compound; symmetry; system; functional; remark; result
glassy Sn22.3In5.5Zn5.5Al3.3O63.4; -; -; ML-r2SCAN+rVV10; a learned potential made the glass; modulus of elasticity 124 GPa
NaMn2H2Si3BO11; P-1; -; ML-r2SCAN+U; -; formation enthalpy -2.50 eV per atom
ZrIrCu2; I4/mmm; Zr migration by the vacancy mechanism, path: the easiest; ML-r2SCAN on a learned potential's paths; -; migration energy ΔE_m 1.64 eV
scandium niobium germanide ScNbGe; P4/nmm; (001)-oriented surface; ML-r2SCAN; -; electron work function 2.64 eV
BaCaI4F16; P4332; -; ML-r2SCAN; -; estimated band gap 3.87 eV
glassy PtSbSeS (atomic ratio Pt:Sb:Se:S = 7:13:36:44); -; -; ML-HSE06; a learned potential made the glass; estimated band gap E_g excluding band-tail states 1.93 eV
barium thorium sulfide Ba3ThS7; Imm2; -; ML-r2SCAN+rVV10; without LO-TO splitting; highest-frequency Γ mode without LO–TO splitting 496 cm^-1
barium chromium oxide BaCr3O10; P21/c; P-on-Cr substitution; ML-HSE06; further charges may be stable; donor level (+/0) above E_v 1.26 eV
Ca3Yb9Co16Sn16 intermetallic; Immm; -; ML-PBEsol; -; shear modulus 46.6 GPa
glassy AsS (atomic ratio As:S = 24:76); -; -; ML-r2SCAN; a learned potential made the glass; low-frequency dielectric constant 6.67
Si2Te2SeS; C2; -; ML-r2SCAN+rVV10; without LO-TO splitting; highest-frequency Γ mode without LO–TO splitting 515 cm^-1
orthorhombic Ca2SnO4(010) with a cubic Bi4Si3O12(110) overlayer; -; -; ML-r2SCAN+rVV10; this method failed a lab check; work per unit area to separate the interface into two free surfaces 1.39 J m⁻²